Machine-learning estimates, not calculations

formula	theory	remark	work of separation [J/m²]
trigonal MgI₂(011̄1)/rhombohedral Sb₂Te₃(0001) junction	estimated r2SCAN+rVV10	-	0.21
rhombohedral LiPb(011̄2)/tetragonal InGaSb₂(112) [zincblende (110)] junction	estimated r2SCAN+rVV10	this method failed a lab check: work of separation	0.76